# ML estimates (not calculations)

Ge2P2PdPt3 (space group Imm2) / ML-r²SCAN / bulk modulus K: 164 GPa